Surrogate-model predictions

Compound	Method	Remark	Result
Sr(111) on rhombohedral trifluoride-structured AlF3(11−20)	ML-estimated r2SCAN+rVV10	this method failed a lab check: a work of adhesion's change between two substrates	work of interfacial separation per unit area 0.64 J m-2
V(110) on Ta-ended Ta2AlC(0001) (211 MAX structure)	ML-estimated r2SCAN+rVV10	this method has passed no lab check, and failed one on pairs that react	work of interfacial separation per unit area 5.24 J m-2
ThRh3(111)/MnTiO3(0001)	ML-estimated r2SCAN+rVV10	this method failed a lab check: work of separation	interface separation energy 1.84 J m-2
Ag(001) on Co2Si-structured Ni2Si(210)	ML-estimated r2SCAN+rVV10	this method has passed no lab check, and failed one on pairs that react	work of interfacial separation per unit area 2.39 J m-2
ErAs(100)/Ta5B6(111)	ML-estimated r2SCAN+rVV10	-	interface separation energy 2.31 J m-2
Pnma Ir3Si4(100) on I4/mmm Hf3Te2(001)	ML-estimated r2SCAN+rVV10	-	interface separation energy 0.91 J m-2
SnF3(100)/CaS(100)	ML-estimated r2SCAN+rVV10	-	interface separation energy 0.55 J m-2
MoB(001)/Fe2B(001)	ML-estimated r2SCAN+rVV10	-	interface separation energy 6.18 J m-2
YGe3(010)/body-centered cubic W(100)	ML-estimated r2SCAN+rVV10	-	interface separation energy 4.34 J m-2
La(111) on LiYF4(112) (scheelite structure)	ML-estimated r2SCAN+rVV10	this method failed a lab check: a work of adhesion's change between two substrates	work of interfacial separation per unit area 0.71 J m-2
Zn(0001)/Ni3C(01-12)	ML-estimated r2SCAN+rVV10	-	interface separation energy 3.77 J m-2
I4/mmm Gd2BiO2(103) on Pm-3m HoHg(111)	ML-estimated r2SCAN+rVV10	-	interface separation energy 1.91 J m-2
I4mm BaSrTi2O6(100) [perovskite (110)] on Immm Na2PtO2(001)	ML-estimated r2SCAN+rVV10	-	interface separation energy 1 J m-2
Fm-3m Al(100) on Pnma CaSnO3(010)	ML-estimated r2SCAN+rVV10	this method failed a lab check: work of separation	interface separation energy 2.51 J m-2
CsF(100)/MgAl2O4(100)	ML-estimated r2SCAN+rVV10	-	interface separation energy 1.39 J m-2
SrCaSn(100)/Li2Te(110)	ML-estimated r2SCAN+rVV10	-	interface separation energy 0.69 J m-2
Ni3Ge(110)/Hf2S(0001)	ML-estimated r2SCAN+rVV10	-	interface separation energy 5.18 J m-2
Pm(0001)/MgO(100)	ML-estimated r2SCAN+rVV10	this method failed a lab check: work of separation	interface separation energy 0.8 J m-2
Cu2CdGeTe4(001)/AgGaSe2(101)	ML-estimated r2SCAN+rVV10	-	interface separation energy 0.44 J m-2
Sc2Te3(001)/Ca2Ta2O7(110)	ML-estimated r2SCAN+rVV10	-	interface separation energy 0.64 J m-2
body-centered cubic W(100)/BaNb7O9(001)	ML-estimated r2SCAN+rVV10	-	interface separation energy 2.5 J m-2
Pm-3m FeRh(110) on Fm-3m Au(111)	ML-estimated r2SCAN+rVV10	-	interface separation energy 3.01 J m-2
Pnma LaInO3(100) on Pnma LaScO3(001)	ML-estimated r2SCAN+rVV10	-	interface separation energy 2.69 J m-2
Ta2GaC(0001)/Ho(0001)	ML-estimated r2SCAN+rVV10	-	interface separation energy 3.72 J m-2
LaRu2(110)/SrRuO3(100)	ML-estimated r2SCAN+rVV10	-	interface separation energy 3.61 J m-2
Sr3V2O8(01-12)/TaVO5(100)	ML-estimated r2SCAN+rVV10	-	interface separation energy 0.24 J m-2
MoB2(10-14)/PtCoO2(0001)	ML-estimated r2SCAN+rVV10	-	interface separation energy 5.18 J m-2
Ti5Al2C3(0001)/VIr3(110)	ML-estimated r2SCAN+rVV10	-	interface separation energy 5.92 J m-2
Ti5Al2C3(0001)/Ni3Sn4(20-1)	ML-estimated r2SCAN+rVV10	-	interface separation energy 3.57 J m-2
FeAl6(001)/NdZn(110)	ML-estimated r2SCAN+rVV10	-	interface separation energy 2.36 J m-2
P-6m2 LiPd(0001) on I4/mcm Ta2Si(112)	ML-estimated r2SCAN+rVV10	-	interface separation energy 3.7 J m-2
HfH2(101)/K2MgH4(001)	ML-estimated r2SCAN+rVV10	this method failed a lab check: work of separation	interface separation energy 0.58 J m-2